However they are worded, all statements below give machine-learned estimates of the named method's results, not calculations or measurements. Some random noise has been added.

Modelling the amorphous Y2O3/Si(001) heterointerface hosting an interstitial Ni atom (remark: an idealized interface; a learned potential made the glass) with surrogate r2SCAN, one finds that the segregation energy (minimum dopant energy over interface sites minus its energy within the semiconductor) is 0.02 eV.
With the surrogate r2SCAN functional, the interfacial segregation energy (energy at the preferred interface site, taking the semiconductor interior as zero) for a single Cr interstitial at the interface of Au3Cu on Si(001) (remark: an idealized interface) works out to about -0.9 eV.
Turning to one Cl atom in an interstitial position sitting between the amorphous Ga2O3 film and the Si3Ge(001) surface (remark: an idealized interface; a learned potential made the glass), the surrogate r2SCAN dopant segregation energy (positive if the dopant prefers the semiconductor interior to every interface site) amounts to -2.7 eV.
Surrogate r2SCAN puts the interface segregation energy (lowest-energy interface site minus semiconductor bulk site) for one F atom in an interstitial position at an interface site in the PdGe (MnP type)/Si(001) stack (remark: an idealized interface) at about -1.1 eV.
Surrogate r2SCAN | As on a host lattice site located at the Ge(111)/Zr boundary (remark: an idealized interface) | interfacial dopant segregation energy | -1.23 eV
For P occupying one Si site at the interface of YAs on Si(001) (remark: an idealized interface), the energy of segregation (dopant at the optimal interface site minus dopant in the semiconductor) at the surrogate r2SCAN level of theory is -1.0 eV.
